Formula	Symmetry	Functional	low-frequency dielectric constant
GeSb2B6N6Te	P3	ML-r²SCAN and HSE06	9.2
BiLa3O6	Cmcm, #63	ML-r2SCAN	19.0